Estimates, from a fitted model

Columns: ML-estimated band gap [eV]; ML-estimated Young modulus [GPa]; ML-estimated shear modulus [GPa]; ML-estimated formation enthalpy [eV/atom]; ML-estimated Debye temperature θ_D [K]
KSmTe2, 2.19 43.3 18 -1.60 182
Tb6RhBr10, 0.72 31.9 12 -1.86 161
Ce3BiO7, 2.68 168 64 -3.24 373
TeMo2S3, 1.55 90 37 -0.80 279
Cu1.52Ag0.48CdSnSe4, 0.92 52 19 -0.43 209
Zn0.29Hg0.71Se, 0.45 48.4 18 -0.39 170
In0.9Sc0.1N, 1.49 145 57 -0.28 398